## monoclinic BaPt2F9 (C2, No. 5)
ML-HSE06 results
electronic permittivity: 3.14

## Mg3Al2Se6 (C2)
ML-r2SCAN results
electronic permittivity by r2SCAN: 4.63

## orthorhombic Cs2Pd3Se4 (Fmmm, No. 69)
ML-HSE06 results
electronic permittivity: 6.29

## orthorhombic Sr4As2O4(Se2O5)(SeO3)4 (Fdd2, No. 43)
ML-r2SCAN results
electronic permittivity by r2SCAN: 3.20

## monoclinic NdBrF2 (P21/m, No. 11)
ML-r2SCAN and r2SCAN+rVV10 results
electronic permittivity: 3.36

## orthorhombic Tl2YNpO6 (Imm2, No. 44)
ML-HSE06, on the structure from r2SCAN+U results
electronic permittivity in HSE06: 5.05

## orthorhombic SnO(SeO3) (Pnma, No. 62)
ML-r2SCAN results
electronic permittivity: 3.50

## rhombohedral MnFeIn2O6 (R3m, No. 160)
ML-r2SCAN+U and HSE06 results
electronic permittivity: 4.97

## monoclinic CuGaAs2H6 (P21/c, No. 14)
ML-r2SCAN results
electronic permittivity: 4.81

## triclinic Mg3Mo2O8(SeO3) (P-1, No. 2)
ML-r2SCAN+U and HSE06 results
electronic permittivity: 3.55

## Cu2TcNi2TeO8 (P1)
ML-r2SCAN and r2SCAN+rVV10 results
electronic permittivity: 7.63

## trigonal ordered MnTe0.75S0.25 (P3m1, No. 156)
ML-r2SCAN results
electronic permittivity by r2SCAN: 6.88

## rhombohedral lead niobate (R-3m, No. 166)
ML-r2SCANh results
electronic permittivity: 5.40

## Ag4HgSi2S7 (Cc)
ML-HSE06 results
electronic permittivity: 5.90

## trigonal FrGdMoWO8 (P-3m1, No. 164)
ML-HSE06 results
electronic permittivity: 2.96

## monoclinic MgPdO3 (P21/c, No. 14)
ML-HSE06 results
electronic permittivity: 6.67